Estimates, from a fitted model

For each compound: ML-estimated band gap [eV]; ML-estimated elastic modulus E [GPa]; ML-estimated enthalpy of formation [eV/atom]; ML-estimated shear modulus [GPa]
Ba2LaTaO6 [Fm-3m] = 4.5, 130, -3.41, 49.0
SnH0.5Li1.5O2 = 3.0, 44, -1.68, 17.7
ZnSc1.4La0.6Se4 = 1.4, 75, -1.67, 29.1
ScAlZnS4 = 2.7, 90, -1.58, 35.5
ZnGaAl0.95B0.05Se4 [I-4] = 3.0, 69, -0.89, 27.4
Na0.3Cu0.7In5S8 = 1.7, 58, -0.73, 22.0
GaO3Yb = 3.9, 230, -3.05, 86
AgBiBr18Cs8Hg3 = 2.5, 16, -1.37, 6.2
Cs2Zn2Se3 = 3.2, 33, -1.17, 12.6
Cs11V4LiO16 = 3.9, 31, -2.35, 12.1
K2.85Cs0.15B6ClO10 = 6.9, 80, -2.63, 32.4
HoFe0.15Cr0.85O3 [Pnma] = 2.5, 240, -3.15, 99
Li0.53Ag0.47GaSe2 = 2.3, 50, -0.79, 18.6
NaIn3(ClO2)2 = 3.7, 80, -1.85, 30.8
BaAlP0.15As0.85O5 = 5.3, 110, -2.81, 43.4
VIO = 1.7, 57, -1.72, 22.8